ML-r2SCAN meta-GGA gives the crystalline Mn/HfSiO₄ interface, with 2 interfacial O atoms per nm² (remark: a learned potential made the glass) an unrelaxed interfacial separation energy per unit area of 1.52 J/m^2.
ML-r2SCAN meta-GGA gives Hf₇O (Pmmm, no. 47) a free-carrier plasma frequency of 3.06 eV.
ML-r2SCAN+U predicts that CrYO₄F(1 1 2̄) (C2/m, no. 12) (from the bulk band edges) has a VBM depth below vacuum of 8.52 eV.
ML-HSE06 hybrid DFT predicts that a Ga_Se center in GaAgSe₂ (I4̄2d, no. 122) (remark: further charges may be stable) has a trap level Et − Ev (+1/0) of 0.82 eV.
ML-r2SCAN meta-GGA predicts that MgNb₃SbIr (P4/nmm, no. 129) has an estimated bandgap energy of 0.00 eV.
ML-r2SCAN with HSE06's shift gives glassy La₂O₃–TiO₂–MgO–Y₂O₃ (36.4 mol% La₂O₃, 32.2 mol% TiO₂, 28 mol% MgO, 3.5 mol% Y₂O₃) (remark: a learned potential made the glass; this method failed a lab check) an estimated Tauc-plot optical bandgap of 4.68 eV.
ML-r2SCAN+rVV10 predicts that Sm₈MnHg₃Te₁₆ (R3m, no. 160) (remark: 4f levels left out) has an estimated bandgap energy of 0.67 eV.
ML-r2SCAN with HSE06 band edges gives a F_Se center in Cu₈Ca₇Si₁₅Se₄₁ (P2₁/c, no. 14) (at the chemical potential limit most favorable to the defect) (remark: further charges may be stable) a ΔHf (EF = E_VBM + Eg/2) of 1.54 eV.
ML-HSE06 hybrid DFT predicts that glassy Si₀.₈₃Sr₀.₁₇O₁.₂₄N₀.₃₉ (remark: a learned potential made the glass) has an estimated band gap including tail states of 4.47 eV.
ML-r2SCAN with HSE06 band edges gives the Y/AlN(0001) interface (remark: this method failed a lab check) an n-type Schottky barrier height of 2.13 eV.
ML-r2SCAN+rVV10 predicts that glassy Bi₂O₃–Al₂O₃–HfO₂ (67 mol% Bi₂O₃, 11.6 mol% Al₂O₃, 21.4 mol% HfO₂) (remark: a learned potential made the glass) has a mass density of 8.11 g/cm³.
ML-r2SCAN meta-GGA predicts that Sc2NO (R-3m) has a ρ(300 K) of 14.6 micro-ohm cm.
ML-r2SCAN+rVV10 gives a neutral V_Li center in GaTlLi₂Te₄ (P1̄, no. 2) (Li-rich) a ΔEf of 2.50 eV.
ML-r2SCAN+rVV10 gives Bi(NO3)(SeO3) (C2/c) an electron effective mass of 3.8 m₀.
ML-HSE06, on the structure from r2SCAN+U gives Rb₉Li₃Fe₆P₈O₃₂ (R3, no. 146) an optical dielectric constant of 2.61.
ML-r2SCAN meta-GGA predicts that the AgPd/ZrO₂ interface (remark: a learned potential made the glass) has an unrelaxed interfacial separation energy per unit area of 0.76 J/m^2.
ML-r2SCAN+rVV10 predicts that P-3m1 SrMg2N2(0001) on P2/c InTaO4(010) (remark: this method failed a lab check) has an ideal work of separation of 1.70 J/m^2.
ML-G0W0 with spin-orbit coupling gives AgTiSi (F4̄3m, no. 216) an estimated bandgap energy of 0.52 eV.
ML-r2SCAN meta-GGA gives Ca2GdO2(AsO4) (Cmc21) a high-frequency dielectric constant ε∞ (r2SCAN) of 3.28.
ML-r2SCAN meta-GGA gives Sn₄In₂ZnZr₅Sb₈(1 1 3) (P4/mmm, no. 123) a r2SCAN Ead(N₂) of -0.51 eV.
ML-r2SCAN meta-GGA gives Ta₂MgN₄ (P6₃mc, no. 186) a shear modulus of 86 GPa.
ML-r2SCAN meta-GGA gives Mg4Hf11N16 (I4/mmm) an estimated bandgap energy of 0.00 eV.
ML-r2SCAN+rVV10 predicts that HgCu₂GeSe₃S (Cm, no. 8) has a bulk modulus K of 70 GPa.
ML-HSE06 hybrid DFT predicts that ThTlSe₂Cl (P2/c, no. 13) has an estimated bandgap energy of 2.84 eV.